# Predictions of a model fitted to DFT for possibly hypothetical materials (not simulated directly)

triclinic LaAgBPbO₆ in P1̄, No. 2, (011̄)-oriented surface, from the bulk band edges / ML-r²SCAN / ionization energy: 6.05 eV
LuMnC2 in P63/mmc / ML-r²SCAN / ΔHf: -0.33 eV atom⁻¹
hexagonal SrSmInSe₂S₂ in P6₃/mmc, No. 194, (101̄0)-oriented surface, from the bulk band edges / ML-r²SCAN (remark: 4f levels left out) / ionization energy: 5.64 eV
amorphous Nb0.7Ta0.3O2.5 on monolayer WS2 / ML-r²SCAN with hybrid band edges (remark: a learned potential made the glass; this method failed a lab check) / electron tunneling barrier: 0.04 eV
hexagonal yttrium indium sulfide Y₅In₃S in P6₃/mcm, No. 193 / ML-r²SCAN / estimated energy band gap: 0.00 eV
trigonal intermetallic Ti₃Pt₄Ga₂ in P3̄m1, No. 164 / ML-r²SCAN / bulk modulus: 186 GPa
CaIn2Si2Pd2W18 in P4/mmm / ML-r²SCAN / ΔHf: -0.02 eV atom⁻¹
orthorhombic intermetallic LaNiFe₂ in Pmma, No. 51 / ML-r²SCAN+rVV10 / elastic shear modulus: 33.2 GPa
hexagonal cesium strontium iodide CsSrI₃ in P6₃/mmc, No. 194 / ML-r²SCAN+U+rVV10 / electron band mass: 0.53 m_0
FrAuCl6 in P-1 / ML-HSE / estimated energy band gap: 2.92 eV
tetragonal cobalt palladium phosphide CoPdP in P4/nmm, No. 129, neutral V_Co defect, Co-rich growth conditions / ML-r²SCAN / ΔEf: 1.03 eV
orthorhombic cesium barium manganese phosphide CsBa₃MnP₃ in Cmc2₁, No. 36, temperature: 300 / ML-r²SCAN / isotope-pure κph at room temperature, averaged over directions (BTE, r2SCAN): 1.03 W/m-K
hexagonal intermetallic BaRh₂In₉ in P6/mmm, No. 191 / ML-r²SCAN / bulk modulus: 64 GPa
ZrSe₃(001) on cubic NiSi(110) / ML-r²SCAN+rVV10 with HSE06 band edges / barrier height for holes going from ZrSe₃ to NiSi: -0.11 eV
monoclinic Tb₂Ge₂O₇ in C2/m, No. 12 / ML-r²SCAN / optical permittivity ε_opt: 3.33
NaAgBi2 in P4/nmm, (103) surface / ML-r²SCAN+rVV10 / electron work function: 3.82 eV